None of the values below was calculated or measured; each is a machine-learned estimate of what the named method would yield. Some random noise has been added.

For a complex of one Hf atom in an interstitial position and a substitutional N atom at nearest-neighbour separation in Ge (Fd-3m), ML-predicted HSE06 gives the binding energy (separated minus paired, all defects neutral) as 2.5 eV.
[ML-predicted HSE06] The complex binding energy (sum of the two neutral formation energies minus that of the neutral pair) for Ta at a site normally held by Zn and Zr occupying one Zn site side by side in zinc-blende ZnTe is 1.42 eV.
The ML-predicted r2SCAN data give the interfacial dopant segregation energy for an extra Li atom between lattice sites located at the SiGe(001)/CaGe boundary (remark: an idealized interface) as about -0.6 eV.
Method: ML-predicted HSE06; property: total vacancy-dopant binding energy; structure: the vacancy-centred Se2InV cluster in germanium (remark: all defects neutral); value: 5.4 eV.
The entry for the Cr(110)/rock salt-type VN(110) interface with O at 4.2 atoms per nm² (remark: this method has passed no lab check, and failed one on pairs that react) records the ML-predicted r2SCAN+rVV10 relaxed work of adhesion as 2.7 J/m2.
For a system consisting of Hf0.5Zr0.5O2 in hafnia's polar orthorhombic form, with Hf and Zr in alternate (001) planes with the As-on-O substitution sitting right next to one Zr atom in an interstitial position, the ML-predicted HSE06 pair dissociation energy (energy needed to split the neutral pair into isolated neutral defects) is 3.87 eV.
Note that the ML-predicted HSE06 complex binding energy (sum of the two neutral formation energies minus that of the neutral pair) for the Au interstitial paired with Nb substituting for Si at nearest-neighbour distance in SiGe is 1.21 eV.
The relaxed work of separation (impurity left on the energetically preferred surface) for Ag(111) in contact with Al-ended Ti2AlC(0001) (211 MAX structure) across an interface containing a sheet density of 4.7e14 O atoms per cm² (remark: this method has passed no lab check, and failed one on pairs that react), according to ML-predicted r2SCAN+rVV10, is 1.78 J/m2.
The ML-predicted HSE06 prediction for the pair binding strength (energy by which the neutral pair lies below its separate neutral constituents) of one Sb atom in place of a host O atom as a nearest neighbour of a single O interstitial in hexagonal La2O3 is 0.90 eV.
For the vacancy-centred SeN3V cluster in Si (Fd-3m) (remark: all defects neutral), the cumulative binding energy expected from ML-predicted HSE06 is 10.32 eV.
Property: defect-pair binding energy; system: the 1NN complex of a single Ag atom replacing Mo with substitutional Si on the S site in bulk 2H-MoS2 (remark: all defects neutral); ML-predicted HSE06 value: 1.4 eV.
The ML-predicted r2SCAN number for the energy of segregation (dopant at the optimal interface site minus dopant in the semiconductor) of amorphous Ta0.8Zr0.2O2.4 on SiGe3(001) with Zn on the Si sublattice at the interface (remark: an idealized interface; a learned potential made the glass) is about -0.18 eV.
The ML-predicted HSE06 functional places the interstitial trapping energy (energy before capture minus energy after, neutral charge states throughout) for a vacancy with three Ge on neighbouring lattice sites in silicon with an interstitial O atom attached at 1.8 eV.
ML-predicted HSE06 | S at a site normally held by Ge as a nearest neighbour of one W atom in an interstitial position in SiGe | binding energy (drop in energy from two distant neutral defects to one neutral pair) | 1.39 eV
